Machine-learning estimates, not calculations

Calculations on dysprosium dihydride (111) on a BaMg2P2(0001) substrate with estimated r2SCAN+rVV10 (remark: this method failed a lab check: work of separation) yield a work of interfacial separation of 0.94 J/m2.
Calculations on Pbcn FeAl3Si2(001) on P21/m ZrTe3(001) with estimated r2SCAN+rVV10 yield a work of interfacial separation of 0.97 J/m2.
With estimated r2SCAN+rVV10, we obtain for monoclinic hafnium oxide (10-1) on a copper indium sulfide (101) substrate a work of interfacial separation of 1.16 J/m2.
With estimated r2SCAN+rVV10, we obtain for calcium tungstate (001) on a LiC(101) substrate a work of interfacial separation of 0.57 J/m2.
With estimated r2SCAN+rVV10, we obtain for R-3m Bi4Se3(0001) on P21/c As2S3(010) (remark: this method failed a lab check: work of separation) a work of interfacial separation of 0.29 J/m2.
With estimated r2SCAN+rVV10, we obtain for rhodium(100) on a Sc5Si3(0001) substrate a work of interfacial separation of 4.89 J/m2.
Calculations on cubic lanthanum(111) on a niobium diselenide (0001) substrate with estimated r2SCAN+rVV10 yield a work of interfacial separation of 2.37 J/m2.
Calculations on calcium(111) on top of B-terminated aluminum diboride (0001) with estimated r2SCAN+rVV10 (remark: this method has passed no lab check, and failed one on pairs that react) yield a work of separation (WoS) of 3.09 J/m2.
With estimated r2SCAN+rVV10, we obtain for PdCoO2(0001) on a molybdenum diboride (10-14) substrate a work of interfacial separation of 4.51 J/m2.
Calculations on Pm-3m FeNi3(111) on F-43m CdSe(111)A with estimated r2SCAN+rVV10 (remark: this method failed a lab check: work of separation) yield a work of interfacial separation of 1.67 J/m2.
With estimated r2SCAN+rVV10, we obtain for hafnium tritelluride (001) on a ZrPtGe(100) substrate a work of interfacial separation of 2.29 J/m2.
With estimated r2SCAN+rVV10, we obtain for C2/m TaSb2(20-1) on Cmcm YGe3(021) a work of interfacial separation of 1.26 J/m2.
Calculations on barium zinc fluoride (110) on a BaMg2Sb2(10-11) substrate with estimated r2SCAN+rVV10 yield a work of interfacial separation of 0.87 J/m2.
With estimated r2SCAN+rVV10, we obtain for LaMg2(100) on a TmAu(100) substrate a work of interfacial separation of 2.38 J/m2.
Calculations on Zr3Al3C5(0001) on a TbHg(111) substrate with estimated r2SCAN+rVV10 yield a work of interfacial separation of 2.28 J/m2.
Calculations on TbZn(110) on a sodium bromide (100) substrate with estimated r2SCAN+rVV10 (remark: this method failed a lab check: work of separation) yield a work of interfacial separation of 0.5 J/m2.
Calculations on Pm-3m TmTl(111) on R-3m RbNdSe2(0001) with estimated r2SCAN+rVV10 (remark: this method failed a lab check: work of separation) yield a work of interfacial separation of 0.48 J/m2.
Calculations on Nb4N5(001) on a manganese(II) fluoride (110) substrate with estimated r2SCAN+rVV10 (remark: this method failed a lab check: work of separation) yield a work of interfacial separation of 1.4 J/m2.
Calculations on Fm-3m Co2FeAl(111) on P63/mmc Ti3AlC2(0001) with estimated r2SCAN+rVV10 yield a work of interfacial separation of 4.59 J/m2.
With estimated r2SCAN+rVV10, we obtain for tetragonal hafnium oxide (100) on a rubidium hexachlorotellurate (100) substrate a work of interfacial separation of 0.31 J/m2.
With estimated r2SCAN+rVV10, we obtain for Hf5Ge3(0001) on a dinickel germanide (100) substrate a work of interfacial separation of 3.83 J/m2.
With estimated r2SCAN+rVV10, we obtain for molybdenum(100) on a Cr3C(010) substrate a work of interfacial separation of 5.95 J/m2.
Calculations on aluminum(100) on a KLaTe2(0001) substrate with estimated r2SCAN+rVV10 (remark: this method failed a lab check: work of separation) yield a work of interfacial separation of 0.23 J/m2.
Calculations on SrGd2O4(001) on a praseodymium oxysulfide (0001) substrate with estimated r2SCAN+rVV10 yield a work of interfacial separation of 1.07 J/m2.